Task: estimate the ML-r²SCAN+rVV10 result for a neutral vacancy on the S sublattice in Pt₁₅Tl₂Li₄S₆O₁₂ (P1̄, no. 2) (S-rich).
Answer: defect formation energy 3.05 eV

Task: estimate the ML-r²SCAN result for a neutral vacancy on the Re sublattice in Re₃Ta₅ (P4/mmm, no. 123) (Re-rich).
Answer: defect formation energy 3.50 eV

Q: What does ML-r²SCAN give for a neutral vacancy on the As sublattice in Al₂MgSiAs₄ (Pc, no. 7) (As-rich)?
A: The defect formation energy is 3.62 eV.

Task: estimate the ML-r²SCAN result for a neutral vacancy on the Cu sublattice in CdCu₂GeTe₃S (Cm, no. 8) (Cu-rich).
Answer: defect formation energy 0.17 eV

Q: What does ML-r²SCAN give for a neutral vacancy on the Te sublattice in Y₂Rb₃SbTe₆ (C2/m, no. 12) (Te-rich)?
A: The defect formation energy is 2.96 eV.

Q: What does ML-r²SCAN+rVV10 give for a neutral vacancy on the Se sublattice in InMgAsSe (R3m, no. 160) (Se-rich)?
A: The defect formation energy is 3.80 eV.

Task: estimate the ML-r²SCAN result for a neutral vacancy on the O sublattice in W₂MnLiO₆ (R3, no. 146) (O-rich).
Answer: defect formation energy 5.15 eV

Q: What does ML-r²SCAN give for a neutral vacancy on the N sublattice in MoNbN (P4/mmm, no. 123) (N-rich)?
A: The defect formation energy is 2.65 eV.

Task: estimate the ML-r²SCAN result for a neutral vacancy on the Sn sublattice in Sn₂Ga₂Se₅ (Pna2₁, no. 33) (Sn-rich).
Answer: defect formation energy 1.85 eV

Task: estimate the ML-r²SCAN+rVV10 result for a neutral vacancy on the Ag sublattice in fischesserite AuAg₃Se₂ (Ag-rich).
Answer: defect formation energy 0.45 eV

Task: estimate the ML-r²SCAN+rVV10 result for a neutral vacancy on the S sublattice in Mg₆Ca₁₅Sb₄P₂S₁₂ (C2/m, no. 12) (S-rich).
Answer: defect formation energy 5.39 eV

Q: What does ML-r²SCAN give for a neutral vacancy on the Sn sublattice in copper cadmium tin sulfide (I4̄2m, no. 121) (Sn-rich)?
A: The defect formation energy is 3.51 eV.

Task: estimate the ML-r²SCAN result for a neutral Sr vacancy in Sr3Pt8Au (R3m) (Sr-rich).
Answer: defect formation energy 3.29 eV

Q: What does ML-r²SCAN give for a neutral vacancy on the As sublattice in lithium monoarsenide (P2₁2₁2₁, no. 19) (As-rich)?
A: The defect formation energy is 1.39 eV.

Q: What does ML-r²SCAN give for a neutral vacancy on the C sublattice in barium thiocyanate (C2/c, no. 15) (C-rich)?
A: The defect formation energy is 1.69 eV.

Q: What does ML-r²SCAN give for a neutral vacancy on the C sublattice in Ta₄C₃ (R3m, no. 160) (C-rich)?
A: The defect formation energy is 1.47 eV.

Task: estimate the ML-r²SCAN result for a neutral vacancy on the Cd sublattice in Gd₄CdO₇ (P1̄, no. 2) (Cd-rich).
Answer: defect formation energy 4.34 eV

Task: estimate the ML-r²SCAN result for a neutral vacancy on the Rh sublattice in RhMgCa (Pnma, no. 62) (Rh-rich).
Answer: defect formation energy 0.92 eV

Q: What does ML-r²SCANh give for a neutral vacancy on the O sublattice in scandium tantalate (C2/m, no. 12) (O-rich)?
A: The defect formation energy is 6.37 eV.

Task: estimate the ML-r²SCAN result for a neutral Zn vacancy in LaAu2Zn2 (P4/nmm) (Zn-rich).
Answer: defect formation energy 0.93 eV

Q: What does ML-r²SCAN give for a neutral Al vacancy in Al3PS3 (I-43m) (Al-rich)?
A: The defect formation energy is 5.24 eV.

Task: estimate the ML-r²SCAN+U result for a neutral vacancy on the O sublattice in C₁₂H₁₄N₂O₆P₂Zn (P1̄, no. 2) (O-rich).
Answer: defect formation energy 3.80 eV

Q: What does ML-r²SCAN give for a neutral vacancy on the Mn sublattice in W₅Mn₃SrN₉ (Pm3̄m, no. 221) (Mn-rich)?
A: The defect formation energy is 0.91 eV.

Q: What does ML-r²SCAN+rVV10 give for a neutral vacancy on the Se sublattice in ordered Ca₀.₅Sr₀.₅Se (P3m1, no. 156) (Se-rich)?
A: The defect formation energy is 4.98 eV.

Q: What does ML-r²SCAN give for a neutral vacancy on the O sublattice in C₈H₁₀N₂OS (P1̄, no. 2) (O-rich)?
A: The defect formation energy is 2.69 eV.

Q: What does ML-r²SCAN+rVV10 give for a neutral Au vacancy in KAuTe (P4/ncc) (Au-rich)?
A: The defect formation energy is 0.35 eV.

Task: estimate the ML-r²SCAN result for a neutral vacancy on the Te sublattice in SnAlAgTe₄ (I4̄, no. 82) (Te-rich).
Answer: defect formation energy 1.63 eV

Q: What does ML-r²SCAN give for a neutral vacancy on the Pd sublattice in CdPdZr₄ (P4/mmm, no. 123) (Pd-rich)?
A: The defect formation energy is 2.23 eV.

Q: What does ML-r²SCAN give for a neutral vacancy on the O sublattice in Ti₄KO₆ (P2₁/m, no. 11) (O-rich)?
A: The defect formation energy is 6.06 eV.

Task: estimate the ML-r²SCAN result for a neutral vacancy on the Ta sublattice in Al₄PtTaGe₂ (R3̄m, no. 166) (Ta-rich).
Answer: defect formation energy 1.69 eV

Task: estimate the ML-r²SCAN result for a neutral vacancy on the S sublattice in Ir₇NiCuS₁₂ (P3m1, no. 156) (S-rich).
Answer: defect formation energy 2.52 eV

Task: estimate the ML-r²SCAN result for a neutral La vacancy in LaNi2Al7 (P4/mnc) (La-rich).
Answer: defect formation energy 3.62 eV